Estimated by a model fitted to DFT

{"compound": "zinc-blende AlAs", "space_group": "F-43m", "system": "complex of a Be_Al substitution and a Ni atom at an interstitial site", "method": "ML-HSE06", "remark": "shallow levels aren't counted", "0/-1 level, VBM-referenced [eV]": 0.98}
{"compound": "HfSiO4", "space_group": "I41/amd", "system": "Sn_Hf substitution beside Nb substituting for Si", "method": "ML-HSE06", "remark": "shallow levels aren't counted", "ε(0/-1) referenced to the valence band edge [eV]": 4.76}